Surrogate-model predictions for possibly hypothetical materials (not first-principles results):

Task: estimate the ML-r²SCAN+D4 result for Ga4GeS4Si3 (space group #5).
Answer: mean lattice thermal conductivity with one isotope of each element at 300 K by the Boltzmann equation in r2SCAN 13.6 W/(m K)

Q: What does ML-r2SCAN give for KO2Tb (space group #162) (300 K)?
A: The isotopically pure lattice thermal conductivity is 7.7 W/(m K).

Task: estimate the ML-r2SCAN result for S3TeZn4 (space group #121) (temperature: 300).
Answer: mean lattice thermal conductivity with one isotope of each element at 300 K by the Boltzmann equation in r2SCAN 16.1 W/(m K)

Q: What does ML-r²SCAN+rVV10 give for AsCd2Cl (space group #55)?
A: The mean lattice thermal conductivity with one isotope of each element at 300 K by the Boltzmann equation in r2SCAN is 0.76 W/(m K).

Task: estimate the ML-r²SCAN+rVV10 result for CaSe8Sn4Sr3 (space group #1).
Answer: mean lattice thermal conductivity with one isotope of each element at 300 K by the Boltzmann equation in r2SCAN 0.92 W/(m K)

Task: estimate the ML-r2SCAN result for Ba2CaV2O8 (space group C2/c) (at 300 K).
Answer: isotopically pure lattice thermal conductivity 1.12 W/(m K)

Q: What does ML-r2SCAN give for BaMoO3(SeO3) (space group P21/c) (at 300 K)?
A: The isotopically pure lattice thermal conductivity is 1.26 W/(m K).

Q: What does ML-r2SCAN give for Al2SSn (space group #122)?
A: The mean lattice thermal conductivity with one isotope of each element at 300 K by the Boltzmann equation in r2SCAN is 9.5 W/(m K).

Task: estimate the ML-r2SCAN result for KNb3O8 (space group P-3).
Answer: mean lattice thermal conductivity with one isotope of each element at 300 K by the Boltzmann equation in r2SCAN 2.30 W/(m K)

Task: estimate the ML-r2SCAN result for Na2Sn2Pd3O11 (space group C2/m) (at 300 K).
Answer: isotopically pure lattice thermal conductivity 9.5 W/(m K)

Q: What does ML-r2SCAN give for KS8Sc5 (space group #216) (300 K)?
A: The isotopically pure lattice thermal conductivity is 2.74 W/(m K).

Task: estimate the ML-r2SCAN result for Ca4OSb2 (space group #139) (300 K).
Answer: isotopically pure lattice thermal conductivity 3.3 W/(m K)